# Properties predicted by machine learning for known or invented materials (not calculations)

Q: What does ML-r2SCAN on a learned potential's paths give for O migration by the vacancy mechanism in CaSn4O7 in Pa-3 (path: the easiest)?
A: The barrier height for migration is 0.71 eV.

Task: estimate the ML-HSE06 on a learned potential's paths result for migration of the Al interstitial in ordered In₀.₅Al₀.₅P in #115 (ion charge: 3, path: the easiest).
Answer: barrier height for migration 1.63 eV